Formula	Symmetry	Functional	Clamped-ion permittivity ε∞ computed with the r2SCAN functional
BeMgTe₂	#26	ML-r²SCAN	5.91
Sn₃Ag₈HfRb₈Te₁₆	#132	ML-r²SCAN	6.83